Formula; Space group; Theory; Energy of formation [eV/atom]
rhombohedral Li₆CaGeSb₆Te₁₄; No. 146; ML-DFT (r2SCAN); -0.57